Learned estimates of DFT results for materials that may not exist

formula & method & interface spacing [Å] \\
\hline
Pt(001) on SiO2(110) (rutile structure) & ML-r²SCAN+rVV10 & 1.94 \\
Au(111)/HfSi₂(111) (C49 structure) & ML-r²SCAN+rVV10 & 1.75 \\
Pb(001)/TaN-terminated Ta₂N(11−21) (ε-Fe2N structure) & ML-r²SCAN+rVV10 & 2.37 \\
Cu₃Au(111)/WO₃(−101) (monoclinic tungsten trioxide structure) & ML-r²SCAN+rVV10 & 1.64 \\
V(110) on CaO(001) (rock salt structure) & ML-r²SCAN+rVV10 & 2.38 \\
Al₃Sc(111)/TaSi₂(10−11) (C40 structure) & ML-r²SCAN+rVV10 & 1.72 \\
W(110)/MoB₂(10−14) (rhombohedral MoB₂ structure) & ML-r²SCAN+rVV10 & 1.83 \\
Mo(110)/Sb₂O₃(100) (valentinite structure) & ML-r²SCAN+rVV10 & 2.14 \\
Pt3Sn(111) on WO3(010) (monoclinic tungsten trioxide structure) & ML-r²SCAN+rVV10 & 2.02 \\
Al(001) on SiO2(0001) (quartz structure) & ML-r²SCAN+rVV10 & 3.49 \\
TiN(001)/In₂O₃(0001) (corundum structure) & ML-r²SCAN+rVV10 & 2.09 \\
Re(0001)/TiSi₂(010) (C49 structure) & ML-r²SCAN+rVV10 & 1.87 \\
Sr(111)/B-terminated MoB₂(0001) (rhombohedral MoB₂ structure) & ML-r²SCAN+rVV10 & 2.25 \\
Cu(111)/Sr-terminated SrZrO₃(101) (orthorhombic perovskite structure) & ML-r²SCAN+rVV10 & 2.46 \\
Ba(110)/Zr-terminated SrZrO₃(101) (orthorhombic perovskite structure) & ML-r²SCAN+rVV10 & 2.02 \\
Be(0001)/Ni₂Si(101) (Co2Si structure) & ML-r²SCAN+rVV10 & 1.61 \\